# Machine-learning estimates (not calculations)

We ran ML-r2SCAN+rVV10 on tetragonal Li2BeSiO4 (space group I-42m, no. 121) and found that its formation energy per atom is -2.83 eV atom⁻¹.